{"compound": "CrW on amorphous HfO2", "method": "ML-DFT (r2SCAN)", "remark": "a learned potential made the glass", "unrelaxed work of separation [J m⁻²]": 3.01}
{"compound": "Y3N gate electrode on HfO2", "method": "ML-DFT (r2SCAN)", "remark": "a learned potential made the glass", "unrelaxed work of separation [J m⁻²]": 3.70}
{"compound": "Sr3Hf on amorphous HfO2 with 4.5 O/nm² between them", "method": "ML-DFT (r2SCAN)", "remark": "a learned potential made the glass", "unrelaxed work of separation [J m⁻²]": 3.03}
{"compound": "largely disordered Cu3Ir on amorphous ZrO2", "method": "ML-DFT (r2SCAN)", "remark": "a learned potential made the glass", "unrelaxed work of separation [J m⁻²]": 1.56}